Machine-learning estimates for known or invented materials (not first-principles results):

- ordered In2Se2.5S0.5 in Imm2, No. 44, (100) facet: ML-r2SCAN surface energy 0.31 J/m^2